Crystal; Symmetry; System; Theory; Result
Y6Sc17V3Ga8; Cmcm; -; ML-r2SCAN meta-GGA; shear modulus 41.0 GPa
orthorhombic Ag₁₇Mg₅₄; Immm; neutral V_{Ag}, μ_Ag at the Ag-rich limit; ML-r2SCAN meta-GGA; formation energy 0.74 eV